A fitted model's guesses for possibly hypothetical materials:

a-Cu51Ir19Ta17B13
functional: ML-r²SCAN
remark: a learned potential made the glass
density (d): 13.13 g cm⁻³

amorphous Y55Al36Zr9 oxide
functional: ML-r2SCAN+rVV10
remark: a learned potential made the glass
density (d): 4.58 g cm⁻³

non-crystalline ZnO–In2O3–MgO (62.4 mol% ZnO, 15.6 mol% In2O3, 22 mol% MgO)
functional: ML-r2SCAN+rVV10
remark: a learned potential made the glass
density (d): 5.58 g cm⁻³

non-crystalline As29S28Se23Te20
functional: ML-r2SCAN+rVV10
remark: a learned potential made the glass
density (d): 4.20 g cm⁻³

amorphous Ca58Hf30La12
functional: ML-r²SCAN
remark: a learned potential made the glass
density (d): 4.21 g cm⁻³

amorphous Si85Fe9Ta6 oxide
functional: ML-r2SCAN+rVV10
remark: a learned potential made the glass
density (d): 2.70 g cm⁻³

amorphous Ta79Zn21 oxide
functional: ML-r2SCAN+rVV10
remark: a learned potential made the glass
density (d): 7.44 g cm⁻³

amorphous S74W26 oxide
functional: ML-r2SCAN+rVV10
remark: a learned potential made the glass
density (d): 3.81 g cm⁻³